Machine-learning estimates for materials that may not exist (not calculations)

* LuW4As3 (P4/mmm): ML-r²SCAN plasma frequency 3.54 eV
* MoRh3 on diamond(110): ML-r2SCAN with HSE06 band edges (remark: this method failed a lab check) n-type Schottky barrier 4.29 eV
* Zr-Si-Al metallic glass (29 at.% Si and 8 at.% Al, balance Zr): ML-r²SCAN (remark: a learned potential made the glass) E_form -0.53 eV atom⁻¹
* a-Ti0.8Al0.2O1.9 on top of germanium: ML-r2SCAN with hybrid band edges (remark: a learned potential made the glass; this method failed a lab check) conduction-edge offset (Ti0.8Al0.2O1.9 relative to Ge) 1.25 eV
* Zr2CsSb2(001) surface (I4/mmm): ML-r2SCAN+rVV10 WF 1.43 eV
* hexagonal tungsten carbide (10-10) with an orthorhombic zirconium digermanide (010) overlayer: ML-r2SCAN+rVV10 (remark: this method failed a lab check) W_sep 3.61 J m⁻²
* Pt3Sn(111) on a barium tungstate (001) substrate: ML-r2SCAN+rVV10 with HSE06 band edges n-type Schottky barrier 2.59 eV
* a-Te-Si-K (23 at.% Si and 22 at.% K, balance Te): ML-r2SCAN+rVV10 (remark: a learned potential made the glass) E_form -0.34 eV atom⁻¹
* PdNi7In12Tl4 (Pmn21): ML-HSE predicted E_gap 0.00 eV
* RhCCl (C2/m): ML-r2SCAN+rVV10 modulus of rigidity 23.9 GPa
* amorphous B47Ni37Al16 oxide: ML-r2SCAN with HSE06's shift (remark: a learned potential made the glass; this method failed a lab check) predicted band gap energy by the Tauc method 4.97 eV
* Al26Co27Y (Pm-3m): ML-r²SCAN formation energy from the elements -0.49 eV atom⁻¹
* Zr2CBi(0001) surface (P63/mmc): ML-GGA-PBEsol E_surf 1.15 J m⁻²
* amorphous SiO2/HfO2 interface modified by an oxide layer of 50 at.% Ra and 50 at.% Ge on a cation basis: ML-r²SCAN (remark: a learned potential made the glass; this method failed a lab check; the HfO2 is largely crystalline) gate threshold voltage shift -0.804 V
* NbVO4H2 (Pmn21): ML-r2SCAN+rVV10 modulus of rigidity 59 GPa
* C2/m TiO(20-1) on P21/c As2Se3(010): ML-r2SCAN+rVV10 (remark: this method failed a lab check) W_sep 2.04 J m⁻²